Compound & Space group & Method & Energy of formation [eV per atom] \\
\hline
orthorhombic copper yttrium oxide CuY$_3$O$_5$ & No. 19 & ML-DFT-HSE06 & -3.13 \\
tetragonal Bi$_2$Ag$_4$Nb$_6$Mn$_3$O$_{17}$ & No. 82 & ML-DFT-r2SCAN & -2.02 \\
triclinic TlCsGeS$_3$ & No. 2 & ML-r²SCAN+rVV10 & -0.83 \\
hexagonal La$_2$SbAs & No. 194 & ML-DFT-r2SCAN & -1.65 \\